At the ML-r²SCAN level, a neutral W monovacancy (VW) in D03 TaW3 (W-rich conditions) shows a ΔM_net of 0.00 μB.